{"formula": "Cu1 Se2 Sr1 Te1 Y1", "sg": "Cmcm", "xc": "ML-r2SCAN+rVV10", "hole effective mass mh* [m_e]": 0.55}
{"formula": "MgMo4O10", "sg": "Pmm2", "xc": "ML-r2SCAN+U", "hole effective mass mh* [m_e]": 2.28}
{"formula": "In3 O6 Y1", "sg": "P2₁/m", "xc": "ML-HSE06 with spin-orbit coupling where it matters, averaged at 300 K, over all directions", "HSE06 mean hole effective mass mh* [m_e]": 3.3}
{"formula": "Cl6 Rb2 V1", "sg": "P2₁/m", "xc": "ML-r2SCAN+U+rVV10", "hole effective mass mh* [m_e]": 5.0}
{"formula": "C15H20O3", "sg": "P-1", "xc": "ML-r2SCAN+rVV10", "hole effective mass mh* [m_e]": 11.4}
{"formula": "Ir1 O3 Sc1", "sg": "R-3", "case": "carriers: holes", "xc": "ML-HSE06 with spin-orbit coupling where it matters, averaged at 300 K, over all directions", "HSE06 mean hole effective mass mh* [m_e]": 2.78}
{"formula": "Br3 Cl1 Li4", "sg": "Pmn2₁", "xc": "ML-r²SCAN", "hole effective mass mh* [m_e]": 2.90}
{"formula": "Cr1 Cs2 Ni1 Te4", "sg": "Fddd", "xc": "ML-r2SCAN+rVV10", "hole effective mass mh* [m_e]": 1.45}
{"formula": "Bi1 C1 Ga1 O6", "sg": "P4₂nm", "xc": "ML-r2SCAN+U", "hole effective mass mh* [m_e]": 2.21}
{"formula": "Al4 Ba1 Te7", "sg": "Pmn2₁", "xc": "ML-r2SCAN+rVV10", "hole effective mass mh* [m_e]": 1.13}
{"formula": "K2 S3 Te1 Y2", "sg": "P3m1", "xc": "ML-r2SCAN+rVV10", "hole effective mass mh* [m_e]": 0.68}
{"formula": "HfZr2Si2HN7", "sg": "R-3", "xc": "ML-r²SCAN", "hole effective mass mh* [m_e]": 1.58}
{"formula": "Cs2 Dy2 O10 Ti3", "sg": "I4/mmm", "xc": "ML-r²SCAN", "hole effective mass mh* [m_e]": 3.09}
{"formula": "Ca1 K2 S4 Sn1", "sg": "I222", "xc": "ML-r2SCAN+rVV10", "hole effective mass mh* [m_e]": 1.69}
{"formula": "Ac15 Au5 S14 Si5 Te21", "sg": "P-3m1", "xc": "ML-r2SCAN+rVV10, without spin-orbit coupling, averaged at 300 K, over all directions", "direction-averaged hole mass [m_e]": 1.04}
{"formula": "Ni3 O8 Zn2", "sg": "C2/m", "xc": "ML-r2SCAN+U", "hole effective mass mh* [m_e]": 3.2}
{"formula": "Mg14MnScO16", "sg": "Pmmm", "xc": "ML-r2SCAN+U", "hole effective mass mh* [m_e]": 6.9}
{"formula": "C5H4MgN2O5", "sg": "P21", "xc": "ML-r2SCAN+rVV10", "hole effective mass mh* [m_e]": 7.4}
{"formula": "F1 O5 Pd1 Se1 V1", "sg": "Pbca", "xc": "ML-r²SCAN", "hole effective mass mh* [m_e]": 3.8}
{"formula": "C₁₂H₈P₄O₁₄Pr₂", "sg": "C2", "xc": "ML-r2SCAN+rVV10", "hole effective mass mh* [m_e]": 5.2}
{"formula": "CsKCa2As2", "sg": "P4mm", "xc": "ML-r2SCAN+rVV10", "hole effective mass mh* [m_e]": 2.62}
{"formula": "As3 Ge3 P7 Sr1 Zn3", "sg": "I2₁2₁2₁", "xc": "ML-r2SCAN+rVV10, without spin-orbit coupling, averaged at 300 K, over all directions", "direction-averaged hole mass [m_e]": 0.54}
{"formula": "CsK2Rb3Li2Cl8", "sg": "Cmcm", "xc": "ML-r2SCAN+rVV10", "hole effective mass mh* [m_e]": 5.1}
{"formula": "Cu1 Ge1 Na3 Se4", "sg": "P2₁/c", "xc": "ML-r2SCAN+rVV10", "hole effective mass mh* [m_e]": 1.84}